Surrogate-model predictions

P-43m Cu3TaTe4(100) grown on Pm-3m ScF3(110) | ML-estimated r²SCAN+rVV10 | work per unit area to separate the interface into two free surfaces 0.34 J/m^2
Pm-3n V3Sb(100) grown on Fm-3m TbN(100) | ML-estimated r²SCAN+rVV10 (remark: this method failed a lab check: work of separation) | work per unit area to separate the interface into two free surfaces 2.92 J/m^2
Cmcm NbB(001) grown on R-3c Ni3C(10-14) | ML-estimated r²SCAN+rVV10 | work per unit area to separate the interface into two free surfaces 4.87 J/m^2
C2/c Cu6Sn5(001) on Pbcn Rh2O3(010) | ML-estimated r²SCAN+rVV10 (remark: this method failed a lab check: work of separation) | work per unit area to separate the interface into two free surfaces 2.24 J/m^2
P6/mmm NbAu2(11-20) grown on P4/mmm NbRu(111) | ML-estimated r²SCAN+rVV10 | work per unit area to separate the interface into two free surfaces 4.29 J/m^2
Pm-3m HfRu(100) grown on P-1 In4Sn3O12(01-1) | ML-estimated r²SCAN+rVV10 (remark: this method failed a lab check: work of separation) | work per unit area to separate the interface into two free surfaces 4.31 J/m^2
P4_2/mmc PtS(101) grown on P4_2/mnm SnO2(100) | ML-estimated r²SCAN+rVV10 | work per unit area to separate the interface into two free surfaces 0.79 J/m^2
Fm-3m Co(110) grown on R-3 CaMgC2O6(10-11) | ML-estimated r²SCAN+rVV10 (remark: this method failed a lab check: work of separation) | work per unit area to separate the interface into two free surfaces 0.6 J/m^2
Zr(0001) bonded to C49-structured ZrSi2(001) | ML-estimated r²SCAN+rVV10 (remark: this method has passed no lab check, and failed one on pairs that react) | reversible work per unit area to separate the interface into two free surfaces 3.91 J/m^2
P4/nmm LaCuOS(102) grown on Fm-3m KH(110) | ML-estimated r²SCAN+rVV10 | work per unit area to separate the interface into two free surfaces 0.72 J/m^2
Pm-3m YAg(110) on Cmcm CaAg(010) | ML-estimated r²SCAN+rVV10 | work per unit area to separate the interface into two free surfaces 1.41 J/m^2
Cmcm Y3Ge4(001) grown on Fd-3m Si(110) | ML-estimated r²SCAN+rVV10 (remark: this method failed a lab check: work of separation) | work per unit area to separate the interface into two free surfaces 1.88 J/m^2
V(110) bonded to C40-structured VSi2(11−21) | ML-estimated r²SCAN+rVV10 (remark: this method has passed no lab check, and failed one on pairs that react) | reversible work per unit area to separate the interface into two free surfaces 4.59 J/m^2
P-6m2 LiPd(10-10) on Fm-3m KI(100) | ML-estimated r²SCAN+rVV10 (remark: this method failed a lab check: work of separation) | work per unit area to separate the interface into two free surfaces 0.69 J/m^2
Fm-3m LaTe(100) grown on Fm-3m La(111) | ML-estimated r²SCAN+rVV10 | work per unit area to separate the interface into two free surfaces 1.21 J/m^2
P6_3/mcm Sc5Si3(0001) grown on P-3m1 La2O3(0001) | ML-estimated r²SCAN+rVV10 (remark: this method failed a lab check: work of separation) | work per unit area to separate the interface into two free surfaces 1.51 J/m^2